Estimates, from a fitted model

Columns: ML-estimated direct gap [eV]; ML-estimated hardness [GPa]; ML-estimated linear thermal expansion coefficient [10⁻⁶ K⁻¹]
RbAs3SnS6: 2.25 0.84 21
MoNI: 1.41 4.74 12
Si0.06O0.9In0.028Fe0.012: 2.46 2.30 22
TiIr0.8Rh0.2Sb (F-43m): 2.05 7.0 8.0
Zn3AgIn4O8 (P1): 2.61 7.1 8
Sr0.4Ca0.6SbCuSe3: 1.48 1.82 16
Cs3BiS3: 2.84 0.71 29
Ga2CuO1.75S1.75: 2.10 4.89 8